Zn0.97Hg0.03Te has a room-temperature ML-estimated band gap E_g of 2.3 eV.
Sr3S4 (strontium sulfide) has a room-temperature ML-estimated band gap E_g of 2.6 eV.
NbAgS2O7 has a room-temperature ML-estimated band gap E_g of 2.6 eV.
Hf3.8Ge0.2 (hafnium germanide) has a room-temperature ML-estimated Poisson's ratio σ of 0.28.
Zn0.88Sr0.12O (zinc strontium oxide) has a room-temperature ML-estimated C44 of 36.4 GPa.
Pbcm ScGaS2O has a room-temperature ML-estimated static permittivity of 23.
Sc4C7 (scandium carbide) has a room-temperature ML-estimated characteristic Debye temperature of 657 K.
LaTiAsO has a room-temperature ML-estimated characteristic Debye temperature of 272 K.